Machine-learning estimates for real and hypothetical materials (not first-principles results):

* Mg2BeSe2S in Cmc21: ML-r2SCAN+rVV10 shear modulus G 26 GPa
* LaMgPdCu in R3m: ML-DFT (r2SCAN) shear modulus G 24 GPa